* Ba2Al2Sn3 (C2/m): ML-r2SCAN meta-GGA ε′(633 nm) 8.6
* orthorhombic Ca$_{6}$LaAl$_{10}$Pd$_{6}$Au$_{6}$ (Cmmm): ML-r2SCAN meta-GGA ε′(633 nm) -8.8
* trigonal MgMn$_{3}$Fe$_{2}$As$_{4}$Rh$_{6}$ (P-3m1): ML-r2SCAN meta-GGA ε′(633 nm) 4.5
* orthorhombic tantalum vanadium sulfide Ta$_{7}$VS$_{8}$ (C222): ML-r2SCAN meta-GGA ε′(633 nm) 6.4
* hexagonal CaNi$_{2}$Mn intermetallic (P6$_{3}$/mmc): ML-r2SCAN meta-GGA ε′(633 nm) -1.5
* monoclinic Y$_{7}$ZnPdPt$_{2}$ intermetallic (C2/m): ML-r2SCAN meta-GGA ε′(633 nm) -4.7
* Th2Sc2As2SeS (Immm): ML-r2SCAN+rVV10 ε′(633 nm) 2.5
* orthorhombic lanthanum niobium manganese phosphide LaNbMnP$_{4}$ (Imm2): ML-r2SCAN meta-GGA ε′(633 nm) 8.8
* orthorhombic GaSi$_{16}$Mo$_{8}$Au$_{4}$ (Cmmm): ML-r2SCAN meta-GGA ε′(633 nm) 18.2
* cubic MgFeRhIr intermetallic (F-43m): ML-r2SCAN meta-GGA ε′(633 nm) 4.7
* Ti4Al6V8Fe3PtAu2 (Cm): ML-r2SCAN meta-GGA ε′(633 nm) 5.7
* Sc6Mn2SiRu4Rh2 (Immm): ML-r2SCAN meta-GGA ε′(633 nm) 1.5
* hexagonal Sc$_{2}$Mn$_{3}$Ir intermetallic (P6$_{3}$/mmc): ML-r2SCAN meta-GGA ε′(633 nm) -0.1
* orthorhombic Ta$_{3}$PdCo$_{3}$ intermetallic (Cmcm): ML-r2SCAN meta-GGA ε′(633 nm) 3.1
* rhombohedral NaTi$_{3}$Cr$_{3}$HgPt$_{18}$ (R3m): ML-r2SCAN meta-GGA ε′(633 nm) -0.5
* Ti4TaP (P4/mmm): ML-r2SCAN meta-GGA ε′(633 nm) -1.9
* Zn3NiAg4Au7 (I-43m): ML-r2SCAN meta-GGA ε′(633 nm) -15.7
* VMo5Cr4 (P4/mmm): ML-r2SCAN meta-GGA ε′(633 nm) 3.4
* ZrAsTe (I4/mmm): ML-r2SCAN meta-GGA ε′(633 nm) 9.3
* orthorhombic barium palladium phosphide BaPd$_{5}$P$_{3}$ (Cmcm): ML-r2SCAN meta-GGA ε′(633 nm) -1.8
* orthorhombic Ca$_{4}$Al$_{4}$Ga$_{2}$Co$_{3}$Pt$_{2}$ (Pmma): ML-r2SCAN meta-GGA ε′(633 nm) -1.9
* rhombohedral tin silver selenide Sn$_{2}$Ag$_{2}$Se (R-3m): ML-r2SCAN meta-GGA ε′(633 nm) -2.8
* monoclinic Mg$_{4}$Au$_{2}$In$_{3}$ intermetallic (C2/m): ML-r2SCAN meta-GGA ε′(633 nm) -21.4
* cubic Y$_{3}$TaPd$_{8}$Pt$_{20}$ intermetallic (F-43m): ML-r2SCAN meta-GGA ε′(633 nm) -9.2
* monoclinic Ta$_{3}$Al$_{6}$Sb$_{4}$Mo$_{6}$As$_{2}$ (C2/m): ML-r2SCAN meta-GGA ε′(633 nm) 12.7
* orthorhombic Hf$_{3}$GeSi$_{5}$ (F222): ML-r2SCAN meta-GGA ε′(633 nm) 5.9
* BaZn2AlSi (I4mm): ML-r2SCAN meta-GGA ε′(633 nm) 7.1
* tetragonal tantalum cobalt silicide TaCoSi (P4/nmm): ML-r2SCAN meta-GGA ε′(633 nm) 4.3
* trigonal SrY$_{2}$MgNi$_{8}$ intermetallic (P-3m1): ML-r2SCAN meta-GGA ε′(633 nm) -6.1
* orthorhombic Sr$_{4}$Ca$_{3}$Si$_{3}$N$_{2}$ (Cmmm): ML-r2SCAN meta-GGA ε′(633 nm) 9.4
* NiMnVS4 (Imm2): ML-r2SCAN+rVV10 ε′(633 nm) 6.1
* SrNi2AsP (I4mm): ML-r2SCAN meta-GGA ε′(633 nm) -2.4